amorphous 81.7SiO$_{2}$·11.2Li$_{2}$O·7.1Al$_{2}$O$_{3}$
functional: ML-r²SCAN with HSE06's shift
remark: a learned potential made the glass; this method failed a lab check
predicted Tauc bandgap E$_{g}$: 7.01 eV

V$_{2}$B$_{5}$As$_{3}$O$_{20}$ (P$\bar{1}$)
functional: ML-r²SCAN+rVV10
E$_{form}$: -2.06 eV atom⁻¹